# Predictions of a model fitted to DFT for real and hypothetical materials

Q: What does ML-HSE06 give for Bi<sub>15</sub>P<sub>16</sub>AsO<sub>64</sub> [I-4m2]?
A: The estimated bandgap is 4.81 eV.

Task: estimate the ML-RPBE result for a (10-2)-oriented Sr<sub>6</sub>PdN surface [C2/m].
Answer: energy of adsorption of CO (GGA-RPBE) -1.05 eV